Machine-learning estimates, not calculations

With estimated HSE06, we obtain for Fe occupying one Si site in the first coordination shell of a single Na interstitial in α-quartz SiO2 an energy released by the reaction Fe_Si(-1) + Na_i(-1) → Fe_Si–Na_i(-2) of 0.2 eV.
Calculations on B on Hf's site next to Si on O's site in polar orthorhombic HfO2 with estimated HSE06 yield a binding energy of the pair in charge state +1 of 3.62 eV.
With estimated HSE06, we obtain for the nearest-neighbour pair of the Lu-on-Ti substitution and S substituting for O in anatase TiO2 (I41/amd) a reaction energy gain for Lu_Ti(-1) + S_O(+8) → Lu_Ti–S_O(+7) of 0.83 eV.
With ML-HSE06, we obtain for the Si_Mo-Zn_Mo complex in 2H-MoS2 a neutral-state association energy of 0.68 eV.
With ML-predicted HSE06, we obtain for a nearest-neighbor pair of a K_i interstitial and a Fe interstitial in zinc-blende SiGe (an ordered alloy) a complex binding energy with E_F at the conduction band's bottom of 0.19 eV.
With ML-HSE06, we obtain for B on C's site next to interstitial Be in 3C-SiC a neutral binding energy of 3.31 eV.
With ML-predicted HSE06, we obtain for S substituting for As paired with a F atom at an interstitial site in ZB GaAs a neutral binding energy of 1.79 eV.
Calculations on Nb on Ge's site next to interstitial F in alpha-quartz GeO2 with ML-estimated HSE06 yield a complex binding energy, Nb_Ge(+1) + F_i(-1) → Nb_Ge–F_i(0) of 1.44 eV.